Estimated by a model fitted to DFT

P6/mmm TaB2(0001) on P-4m2 InGaAs2(100) [zincblende (110)] | ML-predicted r²SCAN+rVV10 (remark: this method failed a lab check: work of separation) | W<sub>sep</sub>: 2.78 J m-2